Estimates, from a fitted model

# ML-estimated direct gap [electronvolts]; ML-estimated band gap E_g [eV]; ML-estimated θ_D [kelvins]; ML-estimated highest zone-centre phonon frequency [meV]
GeS0.1Se0.9: 1.24 1.21 230 34
strontium telluride (SrTe3): 0.89 0.64 180 19
Sn3Bi2Te3S3: 0.24 0.30 170 28
Tl0.4Ba0.6Se (space group I4/mcm): 1.89 1.67 150 23
lanthanum bismuth sulfide (LaBiS3): 1.30 0.97 240 37
Na10Cd2Sb4S13: 2.84 2.40 230 43
Rb7Sm3Ge2S12: 3.36 3.05 200 49
AlBr5C3NSSe: 3.45 2.99 140 200
Al2HgTe3Se: 1.75 1.88 190 44
gallium iron oxide (Ga1.44Fe0.56O3): 3.33 2.72 590 93
TaTi2Ag7Se4S6: 1.72 1.43 170 53
PrSeBr: 2.91 2.57 190 25
Rb2ReBr6: 2.15 2.01 120 30
ruthenium iridium oxide (Ru0.85Ir0.15O2): 0.49 0.51 530 92
lanthanum sodium neodymium oxide (La1.4Na0.3Nd0.6O2.92): 5.24 4.93 360 73
As2O6Sr (space group No. 12): 6.08 5.06 490 94